Learned estimates of DFT results for possibly hypothetical materials (not calculations)

When Zr3SnCN [P-3m1] is calculated with ML-r2SCAN, the bulk modulus is 165 GPa.

We ran ML-HSE06 on Ba3SnO5 [P-43m] and found that its electronic permittivity is 3.45.

When F-43m CdTe (100) covered by Fm-3m Al (110) is calculated with ML-r²SCAN+rVV10 (remark: this method failed a lab check), the work of separation is 0.74 J/m².

We ran ML-r2SCAN on Co2Si in contact with Si (001), with W segregated at the interface and found that its interface energy is 0.81 J/m².

When LaPt4GaAl2 [R-3m] is calculated with ML-r2SCAN, the plasma frequency is 4.78 eV.

We ran ML-r²SCAN+rVV10 with HSE06 band edges on monolayer WSe2 on Zn(0001) (remark: this method failed a lab check) and found that its electron barrier is 0.72 eV.

We ran an ML model of a learned potential on amorphous Si11Ge12Se77 and found that its density is 3.64 g/cm³.

When Mg4Te3Se (110) [Pmn2_1] is calculated with ML-r2SCAN, the surface energy is 0.37 J/m2.

We ran ML-r²SCAN+rVV10 on amorphous Hf59Sr24Ti17 oxide (remark: a learned potential made the glass) and found that its formation energy is -3.61 eV/atom.

We ran an ML model of a dielectric-dependent hybrid + SOC on the NaSbO3/BaTiO3 interface, strained to BaZr0.25Ge0.75O3 (001) (remark: this method failed a lab check) and found that its electron barrier from the first layer into the second is 1.12 eV.

We ran ML-r²SCAN+rVV10 with HSE06 band edges on a Pca2_1 HfO2 (100)/Pbca HfO2 (001) junction, coincidence cell 2 and found that its valence offset (film less substrate) is 0.17 eV.

We ran ML-r2SCAN on Fe as a dilute alloying solute in fcc Al and found that its heat of solution from its element is -0.44 eV.

When LiMn(SeO4)2 [Pmn21] is calculated with ML-r2SCAN, the mean electron effective mass is 4.4 m_e.

When Zr3TiIn2C2 [P3m1] is calculated with ML-r2SCAN, the phonon-limited resistivity at 300 K is 16.2 μΩ cm.

When amorphous Si0.7Ca0.3O1.7/3C-SiC is calculated with ML-r²SCAN with hybrid band edges (remark: a learned potential made the glass; this method failed a lab check), the electron barrier is 3.46 eV.

When In0.75Al0.25As/In0.4375Al0.5625Sb on MgTe(110) is calculated with ML-HSE06 + SOC (remark: this method failed a lab check), the electron barrier from the first layer into the second is 1.25 eV.